Estimated by a model fitted to DFT

1. titanium disilicide (010) [Cmcm] on top of tantalum nitride (10-11) [P-62m]: estimated r²SCAN+rVV10 work of separation 3.12 J/m²
2. NdCd(100) [Pm-3m] on top of cobalt(II) oxide (100) [Fm-3m]: estimated r²SCAN+rVV10 (remark: this method failed a lab check: work of separation) work of separation 1.78 J/m²
3. zirconium nitride (100) [Fm-3m] on top of silicon ditelluride (0001) [P-3m1]: estimated r²SCAN+rVV10 work of separation 1.68 J/m²
4. ditungsten boride (101) [I4/mcm] on top of manganese aluminum (001) [P4/mmm]: estimated r²SCAN+rVV10 work of separation 5 J/m²
5. NdMg<sub>2</sub>(111) [Fd-3m] on top of praseodymium hexaboride (111) [Pm-3m]: estimated r²SCAN+rVV10 work of separation 2.37 J/m²
6. V<sub>3</sub>Ge(111) [Pm-3n] on top of titanium aluminide (001) [P4/mmm]: estimated r²SCAN+rVV10 work of separation 4.28 J/m²
7. YAg(110) [Pm-3m] on top of LaPd<sub>3</sub>(110) [Pm-3m]: estimated r²SCAN+rVV10 work of separation 3.25 J/m²
8. Ca(111) on Mg-ended MgB2(0001) (aluminium diboride structure): estimated r²SCAN+rVV10 (remark: this method has passed no lab check, and failed one on pairs that react) work of separation 1.3 J/m²
9. Cu<sub>2</sub>CdSnTe<sub>4</sub>(001) [I-42m] on top of Sr<sub>3</sub>Ti<sub>2</sub>O<sub>7</sub>(001) [I4/mmm]: estimated r²SCAN+rVV10 work of separation 0.51 J/m²
10. titanium(0001) [P6<sub>3</sub>/mmc] on top of zinc telluride (111)B [F-43m]: estimated r²SCAN+rVV10 (remark: this method failed a lab check: work of separation) work of separation 2.21 J/m²
11. P4/nmm ZrSiSe(001) on Cmcm Nb2B3(010): estimated r²SCAN+rVV10 work of separation 2.04 J/m²
12. tantalum(111) [Im-3m] on top of cadmium diarsenide (100) [I4<sub>1</sub>22]: estimated r²SCAN+rVV10 (remark: this method failed a lab check: work of separation) work of separation 3.28 J/m²